Surrogate-model predictions for possibly hypothetical materials

ML-r²SCAN+rVV10 run on Yb₃Pr₂N₁₅O₄₅ (P3̄, trigonal) (remark: without LO-TO splitting) finished: maximum zone-center phonon frequency (no LO-TO splitting) = 1723 1/cm
ML-r²SCAN+rVV10 run on single-layer molybdenum ditelluride/nickel(111) interface finished: work of separation without relaxation = 1.37 J m-2
ML-DFT-r2SCAN run on Na3As (Fm-3m), at 300 K finished: monoisotopic lattice thermal conductivity = 1.11 W/(m·K)
ML-r²SCAN+rVV10 run on a-(ZrO₂)₀.₄₄(WO₃)₀.₂₇(HfO₂)₀.₁₅(SiO₂)₀.₁₄ (remark: a learned potential made the glass) finished: formation energy per atom = -3.08 eV/atom